Estimates from a network trained on simulations for materials that may not exist (not simulated directly):

Crystal & Functional & Remark & Work of separation [J/m²] \\
\hline
InAs (110)/Bi$_{12}$GeO$_{20}$ (100) interface & ML-r2SCAN+rVV10 & this method failed a lab check & 0.60 \\
IrO$_{2}$ (100)/Ni$_{3}$N (10-11) interface & ML-r2SCAN+rVV10 & this method failed a lab check & 3.07 \\
cubic GeTe (110)/CaF$_{2}$ (110) interface & ML-r2SCAN+rVV10 & this method failed a lab check & 0.29 \\
NaCl (100)/TeO$_{2}$ (101) interface & ML-r2SCAN+rVV10 & this method failed a lab check & 0.30 \\
NbP (001)/MgB$_{7}$ (011) interface & ML-r2SCAN+rVV10 & this method failed a lab check & 3.92 \\
InGaO$_{3}$ (11-20)/BaAu$_{2}$O$_{4}$ (112) interface & ML-r2SCAN+rVV10 & this method failed a lab check & 1.88 \\
BaAgSb (0001)/Ca$_{2}$Sn (001) interface & ML-r2SCAN+rVV10 & this method failed a lab check & 0.98 \\
P63/mmc Nb4AlC3(0001) on Fm-3m HfO2(111) & ML-r2SCAN+rVV10 & this method failed a lab check & 1.88 \\
NaBr (100)/SrZnO$_{2}$ (101) interface & ML-r2SCAN+rVV10 & this method failed a lab check & 0.56 \\
P21/m Ta2Se3(10-1) on P-3c1 Mg4Nb2O9(0001) & ML-r2SCAN+rVV10 & this method failed a lab check & 0.42 \\
K$_{3}$Bi (10-11)/LaOCl (001) interface & ML-r2SCAN+rVV10 & this method failed a lab check & 0.24 \\
Co$_{2}$MnSi (111)/cubic ZnS (110) interface, fit 2 & ML-r2SCAN+rVV10 & this method failed a lab check & 2.00 \\
P4/mmm MnPt(110) on I4/mmm KrF2(101) & ML-r2SCAN+rVV10 & this method failed a lab check & 3.63 \\
NaTlO$_{2}$ (10-14)/BaZrO$_{3}$ (100) interface & ML-r2SCAN+rVV10 & this method failed a lab check & 2.00 \\
MoB$_{2}$ (10-11)/TiSe$_{2}$ (0001) interface & ML-r2SCAN+rVV10 & this method failed a lab check & 1.34 \\
HfH$_{2}$ (112)/RuSb$_{2}$ (101) interface, fit 3 & ML-r2SCAN+rVV10 & this method failed a lab check & 2.43 \\
NaInS$_{2}$ (10-14)/BiOBr (001) interface & ML-r2SCAN+rVV10 & this method failed a lab check & 0.30 \\
C2/m CoGe(001) on Fm-3m K2O(110) & ML-r2SCAN+rVV10 & this method failed a lab check & 1.59 \\
NaBr (100)/SrZn$_{2}$As$_{2}$ (0001) interface & ML-r2SCAN+rVV10 & this method failed a lab check & 0.40 \\
HfRu (110)/TiN (100) interface & ML-r2SCAN+rVV10 & this method failed a lab check & 2.66 \\
Tb$_{2}$O$_{2}$Te (103)/MoO$_{3}$ (100) interface & ML-r2SCAN+rVV10 & this method failed a lab check & 0.84 \\
BaMg$_{2}$Bi$_{2}$ (0001)/4H SiC (11-20) interface & ML-r2SCAN+rVV10 & this method failed a lab check & 1.48 \\
MnPt (101)/NiWO$_{4}$ (010) interface & ML-r2SCAN+rVV10 & this method failed a lab check & 1.27 \\
LaMg$_{2}$ (111)/Er (10-10) interface & ML-r2SCAN+rVV10 & this method failed a lab check & 1.95 \\